About these data: all values are estimated by a machine-learned model of the named method and are neither calculated nor measured. Some random noise has been added.

Estimated HSE06 predicts the E_bind for neutral pair from neutral constituents (> 0 is attractive) for Sr_Ge-Crᵢ in zinc blende Si₀.₅Ge₀.₅ (an ordered alloy) to be 2.5 eV.
With the estimated r²SCAN+rVV10 functional, the relaxed separation work (lower of the values for leaving the impurity on the film or on the substrate) for the Au(111)/HfN(110) (rock salt type) interface with 6.9 atoms/nm² of chlorine (remark: this method has passed no lab check, and failed one on pairs that react) works out to about 0.30 J/m^2.
Checked the estimated r2SCAN interfacial segregation energy (energy at the preferred interface site, taking the semiconductor interior as zero) for phosphorus on the Ge sublattice at the Ge(100) face beneath a layer of alpha-FeSi2 (remark: an idealized interface) and got -1.9 eV.
In estimated r²SCAN+rVV10, the impurity-modified work of separation associated with Ta3N5(011) (pseudobrookite type) coated with Co(0001), with 4.5e14 boron atoms per square centimetre at the boundary (remark: this method failed its lab check) is 2.1 J/m^2.
Estimated r2SCAN segregation energy (dopant energy at the best interface site minus that inside the semiconductor) for an extra aluminum atom between lattice sites where V5Si3 (relaxed from COD 1539602) meets Ge(100) (remark: an idealized interface): about -3.1 eV.
For the dopant-decorated vacancy InBeV in diamond-cubic germanium (remark: all defects neutral), estimated HSE06 gives the total binding energy as 2.2 eV.
The table lists the estimated r²SCAN+rVV10 relaxed adhesion energy (work per area to split the interface, minimized over which surface keeps the impurity) for N-terminated TaN(10-12) (tungsten carbide structure) covered first with 3.9e14 nitrogen atoms per square centimetre and then with Cu(111) (remark: this method has passed no lab check, and failed one on pairs that react) as 1.44 J/m^2.
The estimated HSE06 number for the binding energy (positive if they attract) (between neutral defects) of the (P_Si–Y_Si) defect complex in zinc-blende Si0.5Ge0.5 (F-43m, No. 216, an ordered alloy) is 1.36 eV.
The film-substrate work of separation (including relaxation, with the impurity remaining on the surface where it is more stable) that estimated r2SCAN assigns to CoSi(110) (FeSi type) coated with Mo(110), with 9.8e14 atoms/cm² of carbon at the boundary (remark: not checked against measurements) is 2.24 J/m^2.
With the estimated HSE06 functional, the binding energy (positive if they attract) (between neutral defects) for the complex formed by Cr substituting for Ge and interstitial Al in zinc-blende Si₀.₅Ge₀.₅ (modeled as an ordered alloy) works out to 2.3 eV.
Using estimated r²SCAN+rVV10, we find that the work of separation (relaxed separated slabs minus the joined interface, per unit area, with the impurity on its preferred side) for RuAl(110) in contact with W2C(111) (ζ-Fe2N type) across an interface containing carbon impurities at 1.0e15 cm⁻² (remark: this method has passed no lab check, and failed one on pairs that react) is 3.8 J/m^2.
At the estimated HSE06 level, the binding energy of the complex (neutral defects, > 0 is attractive) for the Pt-La pair (Pt_i–La_Zn) in wurtzite zinc oxide (P6_3mc) is 1.08 eV.
Q: What is the estimated r2SCAN segregation energy (dopant energy at the best interface site minus that inside the semiconductor) for boron on a host lattice site placed at the PdIn-on-Ge(100) interface (remark: an idealized interface)? A: -0.03 eV.
For a system consisting of S on O's site next to interstitial Cr in wurtzite ZnO (P63mc), the estimated HSE06 pair binding energy (energy released on pairing) for neutral pair from neutral constituents is about 0.2 eV.
In this work, the E_bind (neutral defects, > 0 is attractive) for the Pd-Si pair (Pd_Ga–Si_N) in GaN at the estimated HSE06 level is 2.7 eV.
If you need the binding energy of the complex (neutral defects, energy released on pairing) for iron at the zinc position next to titanium in an interstitial position in ZnTe, estimated HSE06 gives about 2.37 eV.
Checked the estimated HSE06 sequential binding energy (energy with which the preformed neutral cluster holds one further neutral interstitial) for a single Te2V defect in diamond-cubic germanium after capturing sodium at an interstitial site and got 0.9 eV.
